Within ML-r2SCAN meta-GGA, ordered Mg0.4Zn0.6BRh2 (Pmm2, No. 25) is found to have an estimated energy band gap of 0.00 eV.
Fm-3m NaF(100) on C2/c Nb2O5(111) was studied in ML-r2SCAN+rVV10 with HSE06 band edges, where its valence band offset of the film with respect to the substrate equals -1.57 eV.
Within ML-r2SCAN meta-GGA, Sr4Ti9Zn12Ga18Rh2 (R-3m, No. 166) is found to have a plasma frequency ω_p of 2.11 eV.
Within ML-r2SCAN+rVV10, MgPSe3 (R-3, No. 148) is found to have a hole mass of 1.16 m₀.
Within ML-HSE06 on a learned potential's paths, Ir diffusing interstitially in HgIr2O6 (C2/m, No. 12) (ion charge: 2, path: the easiest) is found to have an E_m of 1.21 eV.
Within ML-HSE06 on a learned potential's paths, Ba diffusing interstitially in Ba3Ga2O6 (I4/mmm, No. 139) (ion charge: 2, path: the easiest) is found to have an E_m of 0.71 eV.
FrBa4Y3ZnF20 (P-1) was studied in ML-HSE06 hybrid DFT, where its high-frequency dielectric constant ε_∞ equals 2.28.
Within ML-r2SCAN meta-GGA, the (114) surface of BiNb7 (Immm) is found to have a work function Φ of 4.07 eV.
Within ML-r2SCAN+rVV10 with HSE06 band edges, ML SnS supported on RuO2 (110) (remark: this method failed a lab check) is found to have an n-SBH of 1.25 eV.
Pb3Ni on amorphous ZrO2 was studied in ML-r2SCAN meta-GGA (remark: a learned potential made the glass; this method failed a lab check), where its effective work function equals 4.17 eV.
Hf4CaAs (I422) was studied in ML-r2SCAN meta-GGA, where its bulk resistivity at room temperature equals 70 μΩ-cm.
amorphous Te70B20Al5Hf5 oxide was studied in ML-r2SCAN+rVV10 (remark: a learned potential made the glass), where its Young's modulus equals 48.9 GPa.
Within ML-r2SCAN+rVV10, the (100) surface of bismuth sulfoiodide (BiSI) (F-43m, No. 216) is found to have a surface formation energy of 0.24 J m⁻².
Hf0.43Ge0.4Ti0.13Zr0.04O2 glass was studied in ML-r2SCAN+rVV10 (remark: a learned potential made the glass), where its Young's modulus equals 103 GPa.
Within an ML model of a learned potential, amorphous Ge19Si5Se76 is found to have a density ρ of 3.79 g/cm³.
bilayer CdIn2S4 (space group 186) was studied in ML-r2SCAN+rVV10 (remark: this method failed a lab check), where its work of separation equals 0.435 J m⁻².
Within ML-r2SCAN+rVV10 with HSE06 band edges, a TaP (001) contact on CuAlTe2 (001) (remark: this method failed a lab check) is found to have an n-SBH of 1.79 eV.
Within ML-r2SCAN+rVV10, the (001) surface of TiGeSb (P4/nmm, No. 129) is found to have a work function Φ of 4.79 eV.
Cd2Ti4N3 (P-6m2) was studied in ML-r2SCAN meta-GGA, where its estimated energy band gap equals 0.00 eV.
Mo(110) on WO3(001) (monoclinic tungsten trioxide structure) was studied in ML-r2SCAN+rVV10 (remark: this method failed a lab check), where its work of separation equals 1.89 J m⁻².
glassy Co5Fe83Zr12 was studied in ML-r2SCAN meta-GGA (remark: a learned potential made the glass; the modulus is about 15% above a fully relaxed glass's), where its Young's modulus equals 132 GPa.
Ti2AlN (0001) on Mg4Ta2O9 (0001) was studied in ML-r2SCAN+rVV10 (remark: this method failed a lab check), where its work of separation equals 1.41 J m⁻².
Within ML-r2SCAN+rVV10 with HSE06 band edges, the Al3Sc (111)/YF3 (010) interface is found to have an n-SBH of 3.18 eV.
Within ML-r2SCAN+rVV10 with HSE06 band edges, a Sr2Nb5O9 (001) contact on BAs (110) (remark: this method failed a lab check) is found to have an n-SBH of 1.12 eV.